# Properties predicted by machine learning (not calculations)

When In$_{2}$Mo$_{2}$PdSe$_{6}$ in I4/mmm, no. 139 is calculated with ML-HSEsol, the formation energy is -0.50 eV per atom.